crystal, space group, theory, average acoustic velocity [km s⁻¹]
Y5Zn3, "P4/mmm, No. 123", ML-DFT-r2SCAN, 2.84
DyCuC2, "Amm2, No. 38", ML-DFT-r2SCAN, 3.60
Sr2ZrRu3, "P4/mmm, No. 123", ML-DFT-r2SCAN, 2.47
BaB3AsO7, "Pbcn, No. 60", ML-DFT-r2SCAN, 3.12
Sc2MgRh3, P4/mmm, ML-DFT-r2SCAN, 3.35
Nb3Zn5, Cmmm, ML-DFT-r2SCAN, 3.00
BaCaYFeO5, "P-1, No. 2", ML-r2SCAN+U, 3.52
La2PtCa, P4/mmm, ML-DFT-r2SCAN, 1.68
MoRhS4, "Cmmm, No. 65", ML-r2SCAN+U, 2.93
Mo4SiC2S, P-6m2, ML-DFT-r2SCAN, 4.24
VNi5Sc2, I4/mmm, ML-DFT-r2SCAN, 3.40
MnGeF4, "P-1, No. 2", ML-r2SCAN+U, 2.28
Au2ZnGa2, "F-43m, No. 216", ML-DFT-r2SCAN, 1.22
HfCo6Si4, "P-6m2, No. 187", ML-DFT-r2SCAN, 4.19
Sr2Pd3Sn2, "Cmmm, No. 65", ML-r2SCAN+rVV10, 2.07
TiPtRh2, "P4/mmm, No. 123", ML-DFT-r2SCAN, 3.76
BaAl9Sn4, "I4/mcm, No. 140", ML-DFT-r2SCAN, 2.10
CaMg2Al9, "R-3m, No. 166", ML-DFT-r2SCAN, 3.72
BaGaAuGeSi2, "Fmmm, No. 69", ML-DFT-r2SCAN, 2.46
ZrPt4Zn3, "Pmma, No. 51", ML-DFT-r2SCAN, 2.33
Au4InSn2Bi, "I4/mmm, No. 139", ML-DFT-r2SCAN, 1.158
CeVSe3, Cmcm, ML-DFT-r2SCAN, 2.77
IrTa4P12, Im-3, ML-DFT-r2SCAN, 4.10
Ba6Ca3ZrZn9Ga13, "I-43m, No. 217", ML-DFT-r2SCAN, 2.56